Estimates, from a fitted model

Columns: ML-estimated enthalpy of formation [eV/atom]; ML-estimated melting temperature [K]
TlAgS2: -0.19 885
LiBrO3: -0.74 567
AgIF4: -1.34 511
intermetallic Pt2Pd: -0.01 1896
Ge0.8Sn0.2 [Fd-3m, no. 227]: 0.01 840
platinum arsenide (Pt2As): -0.27 1301
Ba3N2: -0.67 1203
HCoF4: -1.98 592
BaZn(SiO3)2: -3.01 1598
Te3O10: -0.94 1262
TlLiS: -0.84 825
K3Fe3Br2F18: -2.14 642
S2Te: 0.00 567
TbGa3As4O16: -2.03 1336
calcium nitride (Ca2N3): -0.64 1244
intermetallic Zn2.058Au8.232Co2.66: -0.02 1128
ErAlO3 [Pnma]: -3.77 2196
intermetallic Ni2RuSn [Fm-3m, no. 225]: -0.16 1560
intermetallic NaNi13: 0.00 1564
rubidium cadmium iodide (RbCdI3): -1.13 664
Ni4B: -0.19 1436
potassium gallium bromide (KGa2Br7): -1.27 480
cerium boride (CeB2): -0.70 2476